Na6Ca2NiRuN4 (R3m)
functional: ML-r2SCAN
bare intraband plasma frequency ħω_p: 1.87 eV

WReFeB6 (Pnma)
functional: ML-r2SCAN
bare intraband plasma frequency ħω_p: 2.72 eV

triclinic Ca5Hf5Au4 (P-1)
functional: ML-r2SCAN
bare intraband plasma frequency ħω_p: 1.95 eV

orthorhombic CaTaRh (Imma)
functional: ML-r2SCAN
bare intraband plasma frequency ħω_p: 3.83 eV

trigonal Ni3SnB4Rh7Au (P3m1)
functional: ML-r2SCAN
bare intraband plasma frequency ħω_p: 3.35 eV

CaSc5In6 (Cmmm)
functional: ML-r2SCAN
bare intraband plasma frequency ħω_p: 3.31 eV

trigonal SrNiAs (P3m1)
functional: ML-r2SCAN
bare intraband plasma frequency ħω_p: 4.16 eV

hexagonal In13Bi2Pd2Se8 (P-62m)
functional: ML-r2SCAN
bare intraband plasma frequency ħω_p: 2.49 eV

tetragonal ZnNi4Si2 (I4/mcm)
functional: ML-r2SCAN
bare intraband plasma frequency ħω_p: 4.34 eV

Mg2Pd3Zn6 (P-1)
functional: ML-r2SCAN
bare intraband plasma frequency ħω_p: 6.05 eV

tetragonal Zr4Ti7AlRh12 (P4/mmm)
functional: ML-r2SCAN
bare intraband plasma frequency ħω_p: 3.80 eV

trigonal Rb14Cu15Ag15Au15 (P31m)
functional: ML-r2SCAN
bare intraband plasma frequency ħω_p: 3.45 eV

hexagonal Hf4GeAsN2 (P-6m2)
functional: ML-r2SCAN
bare intraband plasma frequency ħω_p: 4.45 eV

monoclinic Zr3Ni7As4 (C2/m)
functional: ML-r2SCAN
bare intraband plasma frequency ħω_p: 2.14 eV

tetragonal Ir5CaBi (P4/mmm)
functional: ML-r2SCAN
bare intraband plasma frequency ħω_p: 4.00 eV

cubic YTiNi2 (Fm-3m)
functional: ML-r2SCAN
bare intraband plasma frequency ħω_p: 4.56 eV

orthorhombic Hf2Co2Ga (P21212)
functional: ML-r2SCAN
bare intraband plasma frequency ħω_p: 2.59 eV

triclinic Ti2Cu7Ni4Pd (P-1)
functional: ML-r2SCAN
bare intraband plasma frequency ħω_p: 3.32 eV

hexagonal La3RhGa2Sn3 (P-62m)
functional: ML-r2SCAN
bare intraband plasma frequency ħω_p: 2.80 eV

orthorhombic LiGa3AgSn2Ge3Te13 (Fmm2)
functional: ML-r2SCAN
bare intraband plasma frequency ħω_p: 1.62 eV

tetragonal BaLi2CuTe4 (I-42m)
functional: ML-r2SCAN+rVV10
bare intraband plasma frequency ħω_p: 3.34 eV

orthorhombic Ir2Pt3 (Cmcm)
functional: ML-r2SCAN
bare intraband plasma frequency ħω_p: 6.02 eV

cubic SrLaAu2 (Fm-3m)
functional: ML-r2SCAN
bare intraband plasma frequency ħω_p: 5.16 eV

TaCoNiGa (F-43m)
functional: ML-r2SCAN
bare intraband plasma frequency ħω_p: 2.39 eV

rhombohedral LaRuIr2Ga4 (R-3m)
functional: ML-r2SCAN
bare intraband plasma frequency ħω_p: 3.93 eV

orthorhombic Sc2TiRh3 (Cmmm)
functional: ML-r2SCAN
bare intraband plasma frequency ħω_p: 4.57 eV

Ti7Ge2IrC (P4/m)
functional: ML-r2SCAN+rVV10
bare intraband plasma frequency ħω_p: 2.28 eV

orthorhombic MoWZn (Pnma)
functional: ML-r2SCAN
bare intraband plasma frequency ħω_p: 3.65 eV

ScHfCo6B4 (Pmmm)
functional: ML-r2SCAN
bare intraband plasma frequency ħω_p: 3.23 eV

rhombohedral YAlGa11Ir2Pt4 (R-3m)
functional: ML-r2SCAN
bare intraband plasma frequency ħω_p: 4.26 eV

Sc15Zn15Ir4Pd6Rh5 (Cmm2)
functional: ML-r2SCAN
bare intraband plasma frequency ħω_p: 2.91 eV

rhombohedral PdZn (R-3m)
functional: ML-r2SCAN
bare intraband plasma frequency ħω_p: 7.34 eV